formula	method	remark	formation energy [eV/atom]
amorphous Si20Sb20Te26Se34 (at.%)	ML-r2SCAN+rVV10	a learned potential made the glass	-0.18
amorphous Ga24As43Se33 (at.%)	ML-r2SCAN+rVV10	a learned potential made the glass	-0.25
amorphous Bi26As18Te56 (at.%)	ML-r2SCAN+rVV10	a learned potential made the glass	-0.03
amorphous Ga18Te42Se31S9 (at.%)	ML-r2SCAN+rVV10	a learned potential made the glass	-0.20
amorphous Ge43As27S30 (at.%)	ML-r2SCAN+rVV10	a learned potential made the glass	-0.04
amorphous In2O3-ZnO-SnO2 (molar ratio 25.8:44:30.2)	ML-r2SCAN+rVV10	a learned potential made the glass	-1.71
amorphous La2O3–HfO2 (56.2 mol% La2O3, 43.8 mol% HfO2)	ML-r2SCAN+rVV10	a learned potential made the glass	-3.73
amorphous H44Si56 (mass density 1.947 g cm⁻³)	ML-r2SCAN+rVV10	a learned potential made the glass	0.19
amorphous Ag31Te69 (at.%)	ML-r2SCAN+rVV10	a learned potential made the glass	0.04
amorphous Fe38Ni34Ta14Si14 (at.%)	ML-r2SCAN	a learned potential made the glass	-0.11
amorphous ZnO–GeO2–SiO2–Ga2O3 (67.3 mol% ZnO, 18.4 mol% GeO2, 12.2 mol% SiO2, 2 mol% Ga2O3)	ML-r2SCAN+rVV10	a learned potential made the glass	-1.85
amorphous SiO2–BaO–Al2O3–ZrO2 (66.7 mol% SiO2, 19 mol% BaO, 5.8 mol% Al2O3, 8.5 mol% ZrO2)	ML-r2SCAN+rVV10	a learned potential made the glass	-3.14